formula, symmetry, theory, density ρ [g cm⁻³]
monoclinic Rb4CuTeAs2, C2/m, ML-r²SCAN+rVV10, 4.08
rhombohedral Mg3BiSb5, R3m, ML-r²SCAN+rVV10, 5.48
orthorhombic Sc6RhLa5, Cmmm, ML-r2SCAN, 5.20
monoclinic TeScO6, C2/m, ML-r²SCAN+rVV10, 4.42
Ca3Zn4Ga4, I-43m, ML-r2SCAN, 4.86
triclinic Na3Sr3InP4, P-1, ML-r²SCAN+rVV10, 3.29
tetragonal Mg4SnGeO4, I-4m2, ML-HSE06, 4.16
monoclinic Na2LiBiF6, P2_1/c, ML-r2SCAN, 4.71
tetragonal Y13Mn7GaRu2Pt28, I-4m2, ML-r2SCAN, 13.1
tetragonal MnGaSi, P4/nmm, ML-r²SCAN+rVV10, 6.37
triclinic AlZn6Ir3Se5S7, P-1, ML-r²SCAN+rVV10, 6.08
orthorhombic Cs2ZrSe3, Cccm, ML-r²SCAN+rVV10, 4.28